Source of all values: a machine-learned model estimating the named method's output, not calculations or measurements. Some random noise has been added.

In the case of the Ti-Se pair (Ti_i–Se_P) in 3C-GaP, the binding energy (positive if they attract) (between neutral defects) from ML-estimated HSE06 is -0.06 eV.
At the ML-estimated HSE06 level, the binding energy (positive if they attract) (between neutral defects) for interstitial Al next to interstitial F in α-Al2O3 (R-3c) is 6.5 eV.
For a system consisting of P on B's site next to Si on B's site in BN (F-43m), the ML-estimated HSE06 E_bind for neutral defects (energy released on pairing) is 1.1 eV.
Our ML-estimated HSE06 estimate of the pairing energy for neutral defects (energy released on pairing) for the Br_O–Hf_i complex in ordered Hf0.5Zr0.5O2 (Pc, no. 7, ordered alloy phase) is about -1.1 eV.
Note on F on N's site next to interstitial F in wurtzite GaN (P63mc): E_bind for neutral defects (> 0 is attractive) with ML-estimated HSE06 is about 4.6 eV.
With ML-estimated HSE06, the binding energy for neutral defects (positive = bound) for interstitial Co next to interstitial N in α-Al2O3 (R-3c) is about 5.81 eV.
The ML-estimated HSE06 data give the binding energy (neutral pair from neutral constituents, isolated defects minus complex) for a sulfur–platinum defect pair (S_i–Pt_i) in CdTe (cadmium(II) telluride) as 1.8 eV.
For an extra W atom on the monolayer and the Fe-on-W substitution side by side in 1L WSe$_2$ (remark: all defects neutral), we find the ML-estimated HSE06 defect-pair binding energy to be about 2.7 eV.
The ML-estimated HSE06 result for the association energy (neutral pair from neutral constituents, positive = bound) of interstitial Ag next to interstitial Sc in rutile GeO2 (P42/mnm) is 0.3 eV.
Modelling the Pt_i–Mg_In complex in InP (indium monophosphide) with ML-estimated HSE06, one finds that the binding energy of the complex (neutral pair from neutral constituents, energy cost of separating the pair) is about 1.41 eV.
Note on a substitutional antimony impurity at the nitrogen site paired with a substitutional carbon impurity at the nitrogen site (Sb$_{\mathrm{N}}$–C$_{\mathrm{N}}$) in hexagonal boron nitride: binding energy of the complex (positive if bound) for neutral defects with ML-estimated HSE06 is 1.15 eV.
The value we adopt for the ML-estimated HSE06 association energy for neutral pair from neutral constituents (positive if bound) of Ta_B–Nb_B in hexagonal boron nitride is 2.08 eV.
System: interstitial vanadium next to interstitial vanadium in 3C-SiC (F-43m); functional: ML-estimated HSE06; complex binding energy for neutral defects (positive = bound): 2.4 eV.
For the binding energy E_b (energy released on pairing) for neutral pair from neutral constituents of a defect pair of a Zr dopant on a Ti site and a Ru dopant on a Ti site (ZrTi–RuTi) in anatase titanium(IV) oxide (I4₁/amd, tetragonal), ML-estimated HSE06 yields 0.2 eV.
The table lists the ML-estimated HSE06 E$_{bind}$ (neutral pair from neutral constituents, positive if bound) for Bi substituting for O neighboring an O-site vacancy in hafnium silicate (I4$_{1}$/amd) as about 3.9 eV.
